crystal  space group  functional  formation enthalpy [eV atom⁻¹]
tetragonal Bi2Nb2TaV  P4mm, #99  ML-MS2  0.0
AgAuTe2  Pmm2  ML-DFT-r2SCAN  0.0
trigonal K3H(CO3)2  P-3m1, #164  ML-DFT-r2SCAN  -1.7
YMn2B2  I4/mmm  ML-DFT-r2SCAN  -0.4
triclinic Mg6Ac3N7  P1, #1  ML-r²SCAN+D4  -1.0
AlGa3P4Se12  R3  ML-HSE06+D3  -0.4
hexagonal SnNb2B  P63/mmc, #194  ML-r²SCAN+rVV10  -0.5
orthorhombic Pt2Pd3Fe3Al9Zr6  Fmmm, #69  ML-DFT-r2SCAN  -0.7
orthorhombic Au2CrZrCe2S8  Pca21, #29  ML-r²SCAN+rVV10  -1.4
NaBiZr2O6  Imm2  ML-DFT-HSE06  -2.7
orthorhombic SnZn3Ti12  Pmmm, #47  ML-DFT-r2SCAN  -0.2
orthorhombic Sc2S3  Fddd, #70  ML-r²SCAN+rVV10  -2.2